Properties predicted by machine learning for real and hypothetical materials (not first-principles results)

Ca₃Zn₉Al₂ [Immm, orthorhombic] by ML-r2SCAN -> bulk modulus B_0 62 GPa
BaPtCu [P6₃/mmc, hexagonal], neutral missing Ba atom (V_Ba), at the Ba-rich extreme by ML-r2SCAN -> defect formation energy 2.97 eV
ZrPdO₄ [P6/mmm, hexagonal] by ML-r2SCAN (remark: without LO-TO splitting) -> highest phonon wavenumber at q = 0 (without LO–TO splitting) 711 1/cm
Cu₂GeTeSe₂ [Cmc2₁, orthorhombic] by ML-HSEsol -> estimated band gap E_g 0.77 eV
BaTaCoIr [F4̄3m, cubic] by ML-r2SCAN -> plasma energy ħω_p 3.14 eV
Li₂Ge₂Te₃ [R3̄m, rhombohedral] by ML-HSE06+D3 -> static relative permittivity 170
Pd₇Zr₃ [P6₃mc, hexagonal], (213̄1) surface plane by ML-r2SCAN -> γ_surf 1.84 J/m2
amorphous Mo76Al24 oxide by ML-r2SCAN with HSE06's shift (remark: a learned potential made the glass; this method failed a lab check) -> estimated E_g (Tauc) 4.05 eV
Sr₃AgBS₆O₂ [I4̄2d, tetragonal], (110) surface plane, from the bulk band edges by ML-HSE06 -> E_vac − E_VBM 5.54 eV
low-pressure Mg₃BN₃, Ag replacing Mg (Ag_Mg), optimal growth conditions for forming the defect by ML-r2SCAN with HSE06 band edges (remark: further charges may be stable) -> formation energy with the Fermi level at midgap 2.75 eV
K₂PaTa₃O₁₁ [C2, monoclinic] by ML-HSE06 -> static relative permittivity 37.4
cubic BP(110)/rhombohedral BaSiF₆(101̄0) interface by ML-r2SCAN+rVV10 with HSE06 band edges -> ΔE_v (BP relative to BaSiF₆) 5.09 eV
Rb2Na4Ga6Sb2Se15 [P212121], (011) surface by ML-r2SCAN+rVV10 -> E_vac − E_VBM 5.10 eV
Rh(SeO4)2 [C2/m] by ML-r2SCAN+rVV10 -> effective mass of electrons 10.3 m₀
non-crystalline Se₅₉W₃₅Si₆ by ML-r2SCAN (remark: a learned potential made the glass) -> static dielectric constant 12.8
Fe5Ge2 [C2/c], (201) surface by ML-r2SCAN+rVV10 -> electron work function 4.54 eV
AsMoO₅ [Cm, monoclinic] by ML-r2SCAN+U and HSE06 -> static relative permittivity 10.6
MgNi5Al4 [P4/mmm] by ML-r2SCAN -> plasma energy ħω_p (r2SCAN) 6.24 eV
cubic K₂SiF₆(110)/cubic GaAs(100) interface by ML-r2SCAN+rVV10 with HSE06 band edges -> ΔE_v (K₂SiF₆ relative to GaAs) -6.47 eV
CuRhSiSe₄ [R3̄, rhombohedral] by ML-r2SCAN (remark: without LO-TO splitting) -> highest phonon wavenumber at q = 0 (without LO–TO splitting) 430 1/cm
Rb₁₆K₇Cr₈SnCl₄₈ [Cm, monoclinic] by ML-HSEsol -> heat of formation -1.83 eV per atom
Sc₃CAsS [P3̄m1, trigonal] by ML-r2SCAN -> plasma energy ħω_p 2.08 eV
monolayer GaS on Pb(100) by ML-r2SCAN+rVV10 with HSE06 band edges (remark: this method failed a lab check) -> electron injection barrier 0.48 eV
Ta3B4 on GaSb(001) by ML-r2SCAN -> interfacial energy γ 1.66 J/m2